amorphous P52Si40Sr8 oxide | ML-r2SCAN+rVV10 (remark: a learned potential made the glass) | gravimetric density 2.5 g/cm^3
Zr$_5$Zn$_3$N(11-20) (P6$_3$/mcm) | ML-r2SCAN | work function Φ 4.1 eV
Cu$_2$In$_2$O$_5$(010) (Pna2$_1$) | an ML model of the study of adsorption in HSE06+D4 (starting from r2SCAN's structures) | CO adsorption energy (HSE06+D4) -0.9 eV
ZrSrScO$_x$N$_y$ glass (Zr:Sr:Sc = 50:42:8, O:N = 80:20) | ML-r2SCAN with HSE06's shift (remark: a learned potential made the glass; this method failed a lab check) | predicted Tauc optical gap 3.7 eV
Zr5Si2As (I4/mcm) | ML-r2SCAN | ω$_p$ 2.5 eV
RbK2AgBr4 (Cmcm) | ML-r2SCAN+rVV10 | hole effective mass 4 m_e
orthorhombic FeSe$_2$(010) deposited on pyroxene-type BiGaO$_3$(010) | ML-r2SCAN+rVV10 with HSE06 band edges | VBM of FeSe$_2$ relative to BiGaO$_3$ 0.2 eV
Ba$_2$LaGa$_7$ (P4mm) | ML-r2SCAN | bulk modulus 50 GPa
Ba in Ti at 400 K | ML-r2SCAN | Gibbs free energy of grain boundary segregation -0.7 eV
Al3Mg on amorphous Al2O3 with 7 O/nm² between them | ML-r2SCAN (remark: a learned potential made the glass) | W$_{sep}$ (unrelaxed) 3.0 J/m²
Sr$_3$Ca$_3$As$_4$P$_2$ (P-62m) | ML-r2SCAN+rVV10 | predicted band gap E$_g$ 0.4 eV
Hf$_3$Ta$_3$Tl$_2$N$_5$O$_{15}$(110) (I2$_1$3) | an ML model of the study of adsorption in HSE06 (starting from r2SCAN's structures) | E$_{ads}$(H) from HSE06 -0.8 eV
V2Co2GaSb (I-42d), (102) surface | ML-r2SCAN | valence band maximum below the vacuum level 4.4 eV
BaCaMgO$_3$ (Cmcm) | ML-HSE06 | ε$_{inf}$ 3.3
LiAg3O2 (Ibam) | ML-r2SCAN | static dielectric constant κ 10
AgTa$_3$Se$_6$(130) (Cmc2$_1$) | ML-r2SCAN | work function Φ 4.9 eV
Li$_2$CdF$_4$(110) (P4$_1$22) | ML-r2SCAN+U | specific surface energy 0.5 J/m²
AgAcW$_2$O$_8$ (C2/m) | ML-HSE06 | static dielectric constant κ 15
La-doped Ta at 500 K | ML-r2SCAN | Gibbs free energy of grain boundary segregation -1.4 eV
Pd$_2$TiIn(211) (Fm-3m) | ML-r2SCAN | specific surface energy 1.6 J/m²
Mg2RuAu (I4/mmm) | ML-r2SCAN | predicted band gap E$_g$ 0.0 eV
Nb$_{0.83}$Ta$_{0.17}$O$_{2.5}$ glass | ML-r2SCAN+rVV10 (remark: a learned potential made the glass) | ΔE$_f$ -2.9 eV atom⁻¹
Sr2Pt3AgSn4 (P-4m2), Sn and Pt on each other's sites, charge: 0 | ML-r2SCAN | energy required to interchange two atoms on nearby lattice sites 1.0 eV
Y$_2$FeNi$_8$Ag(112) (I4mm) | ML-r2SCAN | specific surface energy 1.9 J/m²